CaNdNiSbO$_{6}$ (space group P$\bar{1}$); ML-r²SCAN+U (remark: 4f moments left out); maximum atomic magnetic moment μ$_{max}$ 1.7 Bohr magnetons
Mn2Sb3O6Cl (space group P2/c); ML-r²SCAN+U; maximum atomic magnetic moment μ$_{max}$ 4 Bohr magnetons
ScMnHf (space group P$\bar{6}$2m); ML-DFT (r2SCAN); maximum atomic magnetic moment μ$_{max}$ 3.6 Bohr magnetons
Na$_{2}$Y$_{2}$Cu$_{2}$Mo$_{2}$O$_{9}$ (space group Pna2$_{1}$); ML-DFT (r2SCAN); maximum atomic magnetic moment μ$_{max}$ 0.8 Bohr magnetons
BaNi$_{3}$S$_{4}$ (space group P$\bar{1}$); ML-DFT (r2SCAN); maximum atomic magnetic moment μ$_{max}$ 1.0 Bohr magnetons
TaNbZn$_{2}$NiIr$_{2}$Rh$_{8}$ (space group Amm2); ML-DFT (r2SCAN); maximum atomic magnetic moment μ$_{max}$ 0.7 Bohr magnetons
ThMoSe$_{3}$ (space group Pnma); ML-r²SCAN+rVV10; maximum atomic magnetic moment μ$_{max}$ 1.3 Bohr magnetons
CrPd$_{5}$Pu$_{4}$Se$_{4}$ (space group P4mm); ML-DFT (r2SCAN); maximum atomic magnetic moment μ$_{max}$ 5 Bohr magnetons
NpCr$_{2}$VC$_{2}$ (space group P$\bar{1}$); ML-DFT (r2SCAN); maximum atomic magnetic moment μ$_{max}$ 2.9 Bohr magnetons
TiNi$_{3}$C (space group Pm$\bar{3}$m); ML-DFT (r2SCAN); maximum atomic magnetic moment μ$_{max}$ 0.31 Bohr magnetons
Mn$_{2}$MoO$_{6}$ (space group Cm); ML-r²SCAN+U; maximum atomic magnetic moment μ$_{max}$ 3.4 Bohr magnetons
Co3B4(VO4)6 (space group P-1); ML-r²SCAN+U; maximum atomic magnetic moment μ$_{max}$ 2.6 Bohr magnetons
CrNbPt6 (space group P4/mmm); ML-DFT (r2SCAN); maximum atomic magnetic moment μ$_{max}$ 3.4 Bohr magnetons
SiMoO4 (space group I41/amd); ML-r²SCAN+rVV10; maximum atomic magnetic moment μ$_{max}$ 1.1 Bohr magnetons
WRu$_{7}$As$_{16}$ (space group P2/m); ML-DFT (r2SCAN); maximum atomic magnetic moment μ$_{max}$ 0.7 Bohr magnetons
Ti4Co9Ga3 (space group Pm-3m); ML-DFT (r2SCAN); maximum atomic magnetic moment μ$_{max}$ 1.3 Bohr magnetons